Rough figures, taken from calculations and perturbed at random

Q: What does approximate HSE06 hybrid DFT give for the Hf–Ti complex (Hf_Ga–Ti_Ga) in β-Ga₂O₃ [C2/m]?
A: The association energy for neutral defects (positive means attraction) is 0.13 eV.

Q: What does approximate HSE06 hybrid DFT give for the N–N complex (N_O–N_O) in rutile GeO₂ [P4₂/mnm]?
A: The association energy for neutral defects (positive means attraction) is 0.05 eV.

Task: estimate the approximate HSE06 hybrid DFT result for the Cl–O complex (Cl_O–Oᵢ) in monoclinic O₂Zr (remark: Cl_O–O_i(+5) has rearranged away from the named sites; the host may rearrange around Cl_O–O_i(+5); Cl_O–O_i(+5) may not be converged; Cl_O–O_i(+3) has rearranged away from the named sites).
Answer: trap depth E_c − E_t (5+/3+) 4.97 eV

Task: estimate the approximate HSE06 hybrid DFT result for the La–Zr complex (La_Hf–Zr_Hf) in m-HfO₂.
Answer: association energy for neutral defects (positive means attraction) 0.68 eV

Task: estimate the approximate HSE06 hybrid DFT result for Zr on Sc's site next to Zr on Sc's site in cubic Sc2O3 [Ia-3].
Answer: association energy for Zr_Sc¹⁺ + Zr_Sc¹⁺ → (Zr_Sc-Zr_Sc)²⁺ (positive means attraction) -0.37 eV

Q: What does approximate HSE06 hybrid DFT give for F on O's site next to a vacancy of In in bixbyite In2O3 [Ia-3] (remark: the host may rearrange around F_O–v_In(+1))?
A: The trap level E_t − E_v (1+/2−) is 1.81 eV.

Task: estimate the approximate HSE06 hybrid DFT result for Ta on Hf's site in HfZrO4 [Pc] (an ordered alloy) (remark: some electrons of Ta_Hf(-3) may be the host's own; some electrons of Ta_Hf(-4) may be the host's own).
Answer: trap level E_t − E_v (3−/4−) 5.41 eV

Task: estimate the approximate HSE06 hybrid DFT result for the Cu–H complex (Cu_Ga–Hᵢ) in zinc-blende AsGa.
Answer: association energy for neutral defects (positive means attraction) 1.88 eV

Q: What does approximate HSE06 hybrid DFT give for the Se–vacancy pair (Se_Si–v_Si) in c-Si?
A: The association energy for Se_Si¹⁺ + v_Si¹⁻ → (Se_Si-v_Si)⁰ (positive means attraction) is 2.47 eV.

Q: What does approximate HSE06 hybrid DFT give for the S–Sc complex (S_N–Sc_Al) in wurtzite AlN [P6₃mc]?
A: The association energy for S_N⁰ + Sc_Al⁰ → (S_N-Sc_Al)⁰ (positive means attraction) is 0.23 eV.

Task: estimate the approximate HSE06 hybrid DFT result for the Ge–Si complex (Ge_Si–Si_N) in beta-N₄Si₃ (remark: some electrons of Ge_Si–Si_N(-3) may be the host's own; Ge_Si–Si_N can rearrange into a lower defect).
Answer: trap depth E_c − E_t (1−/3−) 0.16 eV

Q: What does approximate HSE06 hybrid DFT give for the P–P complex (P_In–P_In) in zinc-blende InP [F-43m]?
A: The association energy for P_In⁰ + P_In⁰ → (P_In-P_In)⁰ (positive means attraction) is 0.88 eV.